Compound  Space group  Case  Functional  Work function [eV]
KGe3Mg2  Cmcm  (101) surface  ML-r2SCAN  3.33
CoNi2Ga2Ge  P212121  (010) surface  ML-r2SCAN  4.71
orthorhombic In1 Mg2 Ru1(011)  Imm2, #44  -  ML-r2SCAN  3.59
triclinic As1 Hg1 P1(010)  P-1, #2  -  ML-r2SCAN+rVV10  4.44
orthorhombic Al1 La3 Si2(110)  Cmcm, #63  -  ML-r2SCAN  2.60
hexagonal C3 Fe2 Ga1 V2(0001)  P63/mmc, #194  -  ML-r2SCAN  4.48
monoclinic Co6 H3 Lu5 Ni8(110)  C2/m, #12  -  ML-r2SCAN  3.58
VAu6In  P4/mmm  (001) surface  ML-r2SCAN  4.63